* Sr₆Ti₃SiO₁₄ [C2]: ML-r2SCAN B0 135 GPa